# Approximate values from a learned model for known or invented materials (not simulated directly)

Formula & Space group & Case & Functional & Remark & Result \\
\hline
BiSbTe$_{2}$S & R3m, rhombohedral & - & ML-r²SCAN & - & shear elastic modulus 15.1 GPa \\
a-Si$_{16.8}$La$_{10.9}$Ti$_{4.7}$Sr$_{4}$O$_{63.5}$ & - & - & ML-r²SCAN & a learned potential made the glass & predicted band gap including tail states 3.60 eV \\
AgHfBr$_{3}$·H$_{2}$O & Cc, monoclinic & - & ML-HSE06 & - & formation energy -1.31 eV/atom \\
monolayer SnSe2 on In(101) & - & - & ML-r2SCAN+rVV10 with HSE06 band edges & this method failed a lab check & Schottky barrier Φ$_{n}$ 0.03 eV \\
Al (aluminum) & Im-3m, cubic & single tin impurity atom & ML-r²SCAN & - & enthalpy of dissolution of the solute from its elemental form 1.12 eV \\
Mg14Ge2H48Os7Rh & Cc & - & ML-r²SCAN & without LO-TO splitting & highest-frequency Γ mode without LO–TO splitting 2273 cm⁻¹ \\
Sc$_{5}$Sn$_{3}$Se & P6$_{3}$/mcm, hexagonal & - & ML-r2SCAN+rVV10 & - & plasma frequency 1.64 eV \\
crystalline TaWN$_{2}$ gate on a-Al$_{2}$O$_{3}$ & - & - & ML-r²SCAN & a learned potential made the glass & unrelaxed work of adhesion 1.18 J m-2 \\
Na4Li2Co3Te3O18 & P2 & - & ML-r2SCAN+U & - & CBM effective mass 19.9 mₑ \\
In$_{3}$SnI$_{5}$ & P2$_{1}$2$_{1}$2$_{1}$, orthorhombic & - & ML-r2SCAN+rVV10 & - & effective hole mass 0.95 mₑ \\
Al0.75Ga0.25As0.9375P0.0625/Al0.6875Ga0.3125As on GaAs(110) & - & - & ML-HSE06 + spin-orbit coupling & this method failed a lab check & ΔE$_{c}$ (Al$_{0.6875}$Ga$_{0.3125}$As relative to Al$_{0.75}$Ga$_{0.25}$As$_{0.9375}$P$_{0.0625}$) 0.05 eV \\
a-Si$_{21.5}$Ta$_{12.6}$O$_{48.8}$N$_{17.1}$ & - & - & an ML model of a learned potential & - & specific mass 4.44 g/cm³ \\
LiGd$_{2}$RuO$_{6}$ & P2$_{1}$/c, monoclinic & - & ML-r²SCAN & - & bulk elastic modulus 132 GPa \\
K$_{10}$Ce$_{2}$Nb$_{2}$Bi$_{2}$IrO$_{20}$ & P4/m, tetragonal & - & ML-r²SCAN & - & formation energy -2.20 eV/atom \\
Re35MoN18 & Cm & (010) surface & ML-r²SCAN & - & surface energy γ 2.79 J m-2 \\
La$_{6}$InSe$_{5}$ & C2/c, monoclinic & - & ML-r2SCAN+rVV10 & - & predicted band gap 0.00 eV \\
Ca$_{2}$Si(100) deposited on LiNbO$_{3}$(11-20) & - & - & ML-r2SCAN+rVV10 with HSE06 band edges & - & ΔE$_{v}$ (Ca$_{2}$Si relative to LiNbO$_{3}$) 4.57 eV \\
amorphous Si61Sc32Y7 oxynitride with 19% N & - & - & an ML model of a learned potential & - & specific mass 3.08 g/cm³ \\
LiAlC & Fddd, orthorhombic & interstitial C diffusion, path: the easiest & ML-r2SCAN on a learned potential's paths & - & migration energy 1.26 eV \\
TbSc$_{5}$N$_{6}$ & C2/m, monoclinic & neutral Sc vacancy, scandium chemical potential at its upper limit & ML-r²SCAN & - & ΔE$_{f}$ 8.95 eV \\
VPt$_{2}$/AlGaSb$_{2}$(001) interface & - & - & ML-r2SCAN with HSE06 band edges & this method failed a lab check & Schottky barrier Φ$_{n}$ 0.57 eV \\
BaCaMnSe$_{3}$ & Pnma, orthorhombic & - & ML-r2SCAN+rVV10 & without LO-TO splitting & highest-frequency Γ mode without LO–TO splitting 258 cm⁻¹ \\
NiPdCl$_{6}$ & P-31c, trigonal & - & ML-r2SCAN+U+rVV10 & - & effective hole mass 4.8 mₑ \\
Mg2Er on AlN(0001) & - & - & ML-r²SCAN & - & interfacial energy per unit area (γ$_{int}$) 1.08 J m-2 \\
YRu$_{2}$FeC & Cmcm, orthorhombic & - & ML-r²SCAN & - & shear elastic modulus 68 GPa \\
MnZn$_{15}$In$_{6}$Pt$_{2}$ & P-4, tetragonal & - & ML-r²SCAN & - & plasma frequency 3.88 eV \\
Si2TeN2 & Pbcn & (110) surface & ML-r²SCAN & - & surface energy γ 0.98 J m-2 \\
(102) C5CrTa5W surface & P4/nmm & - & ML-RPBE & - & E$_{ad}$ of H using RPBE -0.58 eV \\
β-Al$_{1.25}$In$_{0.25}$Ga$_{0.5}$O$_{3}$/β-Al$_{0.5}$In$_{0.25}$Ga$_{1.25}$O$_{3}$ heterostructure (substrate: β-AlGaO$_{3}$(−201)) & - & - & an ML model of a dielectric-dependent hybrid + spin-orbit coupling & this method failed a lab check & ΔE$_{v}$ (β-Al$_{1.25}$In$_{0.25}$Ga$_{0.5}$O$_{3}$ relative to β-Al$_{0.5}$In$_{0.25}$Ga$_{1.25}$O$_{3}$) -0.28 eV \\
CoNi$_{2}$Mo$_{27}$W$_{6}$ & P-6m2, hexagonal & (11-20)-oriented surface & ML-r²SCAN & - & E$_{vac}$ − E$_{F}$ 4.46 eV \\
film of La(111) on Mg-terminated KMgF$_{3}$(001) & - & - & ML-r2SCAN+rVV10 with HSE06 band edges & - & Schottky barrier Φ$_{n}$ 2.64 eV \\
MgNiCoO$_{4}$ & Imma, orthorhombic & - & ML-r2SCAN+U & - & formation energy -1.64 eV/atom \\